Estimated by a model fitted to DFT

Q: What does estimated HSE06 give for silicon in place of one oxygen atom beside scandium replacing a zinc atom in wurtzite ZnO in P63mc?
A: The binding energy (positive if they attract) (Sc_Zn(+1) + Si_O(0) → Sc_Zn–Si_O(+1)) is 0.03 eV.

Task: estimate the ML-predicted HSE06 result for F at an interstitial site next to an extra C atom between lattice sites in bixbyite Y2O3.
Answer: binding energy, neutral complex from neutral partners 2.48 eV

Task: estimate the ML-estimated HSE06 result for the nearest-neighbour pair of a single Sc atom replacing Si and interstitial Be in diamond cubic Si in Fd-3m.
Answer: binding energy of the complex formed via Sc_Si(-1) + Be_i(+2) → Sc_Si–Be_i(+1) 1.53 eV

Task: estimate the ML-predicted HSE06 result for the 1NN complex of Sb substituting for Zn with the Ga_Zn substitutional defect in InGaZnO4 in P2/m (an ordered alloy).
Answer: binding energy evaluated at the valence band's top -1.02 eV